Estimates, from a fitted model

For each compound: ML-estimated thermal conductivity κ [W/(m K)]; ML-estimated CTE [10⁻⁶/K]; ML-estimated T_m [K]
Eu₂W₄O₁₁ [#15] | 3.5, 8.0, 1851
Mg₂Ge₀.₉₁Si₀.₀₉ | 4.3, 14.6, 1341
SiAs₇Au₃ | 1.8, 11.6, 958
BiKTe₂ [#225] | 0.74, 23.0, 1036
K2EuScF8 | 2.3, 15.9, 1213
SrNiHg | 23, 19.6, 965
NdSbSe2O | 1.5, 14.5, 1328
TbFe₀.₅Sc₀.₅O₃ | 3.5, 8.9, 2153